{"compound": "Zn5V2GeO11", "space_group": "F-43m", "method": "ML-r2SCAN+U shifted to the HSE06 gap", "threshold energy for direct absorption of 1 per micrometer [eV]": 2.99}
{"compound": "C28H30N4O2Se2", "space_group": "P-1", "method": "ML-r2SCAN+rVV10 shifted to the HSE06 gap", "threshold energy for direct absorption of 1 per micrometer [eV]": 2.52}